Machine-learning estimates, not calculations

[ML-predicted DFT-HSE06] 4H-SiC, defect pair of S on the Si site and vanadium on the Si site (remark: shallow levels aren't counted): transition level above valence band (+2/+1) = 1.05 eV